Rh2Si3Bi in P1 by ML-r²SCAN -> elastic constant (C33) 217 GPa
Rb$_{2}$LiAsO$_{4}$ in Cmc2$_{1}$, no. 36 by ML-r²SCAN -> elastic constant (C33) 65 GPa
Ni3P2Se8 in P-3m1 by ML-r2SCAN+rVV10 -> elastic constant (C33) 37 GPa
Nb$_{2}$Co$_{2}$Pt$_{6}$Rh$_{3}$W in P$\bar{3}$m1, no. 164 by ML-r²SCAN -> elastic constant (C33) 419 GPa
ordered Hf$_{1.5}$Ti$_{0.5}$SnC in P3m1, no. 156 by ML-r²SCAN -> elastic constant (C33) 267 GPa
KSnS$_{3}$ in P$\bar{1}$, no. 2 by ML-r2SCAN+rVV10 -> elastic constant (C33) 37 GPa
Pu$_{4}$ZrO$_{10}$ in R$\bar{3}$m, no. 166 by ML-r2SCAN+U -> elastic constant (C33) 299 GPa
Na$_{2}$Ni$_{2}$Al$_{12}$O$_{21}$ in C2/c, no. 15 by ML-r²SCAN -> elastic constant (C33) 342 GPa
RhZn$_{3}$As$_{3}$ in P1, no. 1 by ML-r2SCAN+rVV10 -> elastic constant (C33) 130 GPa
Sc$_{3}$ZnN in Cm, no. 8 by ML-r²SCAN -> elastic constant (C33) 186 GPa
BaCaMnO$_{3}$ in Cmcm, no. 63 by ML-r2SCAN+rVV10 -> elastic constant (C33) 153 GPa
Hf$_{3}$Ir$_{2}$PdAl$_{3}$ in P$\bar{6}$2m, no. 189 by ML-r²SCAN -> elastic constant (C33) 208 GPa
CaSiN$_{2}$ in R$\bar{3}$m, no. 166 by ML-r²SCAN -> elastic constant (C33) 367 GPa
LaRhGe in Pnma, no. 62 by ML-r²SCAN -> elastic constant (C33) 129 GPa
AlPTe in P21/c by ML-r²SCAN -> elastic constant (C33) 58 GPa
CsAl$_{14}$AgF$_{48}$ in F222, no. 22 by ML-r²SCAN -> elastic constant (C33) 105 GPa
Pd3Ni2Zn in P4/mmm by ML-r²SCAN -> elastic constant (C33) 214 GPa
ordered SnTe$_{0.5}$S$_{0.5}$ in P2$_{1}$/m, no. 11 by ML-r2SCAN+rVV10 -> elastic constant (C33) 40 GPa
Y$_{3}$RhN in P$\bar{1}$, no. 2 by ML-r²SCAN -> elastic constant (C33) 138 GPa
AlGe$_{2}$O$_{3}$ in Immm, no. 71 by ML-r2SCAN+rVV10 -> elastic constant (C33) 245 GPa
Sr$_{3}$Ga$_{2}$Ge$_{2}$ in Immm, no. 71 by ML-r²SCAN -> elastic constant (C33) 97 GPa
Hf$_{12}$Ir$_{3}$PtRh$_{16}$ in Pmma, no. 51 by ML-r²SCAN -> elastic constant (C33) 334 GPa
Pr$_{2}$O$_{2}$Se in P$\bar{3}$m1, no. 164 by ML-r²SCAN -> elastic constant (C33) 177 GPa
RhBiSe in Pca21 by ML-r²SCAN -> elastic constant (C33) 204 GPa